Neural-network predictions (not calculations)

Calculations on Rb2MgFeH6 (rubidium magnesium iron hydride) [No. 164] with ML-DFT-r2SCAN yield a predicted energy gap of 2.04 eV.
Calculations on Ta3V3Rh2 [Pmm2] with ML-DFT-r2SCAN yield a ΔHf of -0.35 eV atom⁻¹.
Calculations on 1L SnS2 contacted by Ru (11-20) with ML-r²SCAN+rVV10 yield a Wad (unrelaxed) of 7.41 J m-2.
With ML-DFT-r2SCAN, we obtain for the (0001) surface plane of Ba-Zn-In compound BaZn2In [No. 160] a surface energy σ of 0.65 J m-2.
With ML-DFT-r2SCAN, we obtain for the (001) surface of Rh2Si2O7 [C2/m] a valence band maximum below the vacuum level of 6.56 eV.
With ML-DFT-r2SCAN, we obtain for V(S)^{0} in CoCu2Ge2S5 [No. 8] (S-rich regime) a ΔEf of 2.16 eV.
With ML-r²SCAN with HSE06 band edges, we obtain for Mg(Zn) in GaZn2O2N [No. 36] (remark: further charges may be stable) a charge-state transition level (+/0) referenced to the VBM of 0.29 eV.
Calculations on the (1 0 0) surface plane of hafnium carbide (HfC) [No. 225] with an ML model of the study of adsorption in HSE06+D4 (starting from r²SCAN's structures) yield an adsorption energy of hydrogen from HSE06 with the D4 dispersion correction of -0.63 eV.
Calculations on the (0 1 0) surface plane of Ga4SnS7 (gallium tin sulfide) [No. 7] with ML-r²SCAN+rVV10 yield a valence band maximum below the vacuum level of 6.06 eV.
With ML-HSE06 on a learned potential's paths, we obtain for O migration by the vacancy mechanism in C28H26N4NiO10 [P-1] (charge: -2, path: the easiest) a diffusion energy barrier of 1.30 eV.
Calculations on Ag5CrCl8 [Cmmm] with ML-r²SCAN+U yield an electron effective mass of 9.9 m0.
With ML-DFT-r2SCAN, we obtain for Sr2LaScO5 (strontium lanthanum scandium oxide) [No. 5] a mh of 2.90 m0.